compound & space group & theory & valence-band separation E$_{v1}$ − E$_{v2}$ [eV] \\
\hline
Si$_2$O$_2$CN$_2$ & P-3m1, no. 164 & ML-r2SCAN & 0.021 \\
cesium tantalum fluoride (Cs$_2$TaF$_7$) & P1, no. 1 & ML-r2SCAN & 0.006 \\
rhombohedral ScF$_3$ & R-3c, no. 167 & ML-r2SCAN & 0.001 \\
Al2Ag4Se5 & R-3 & ML-r2SCAN & 0.046 \\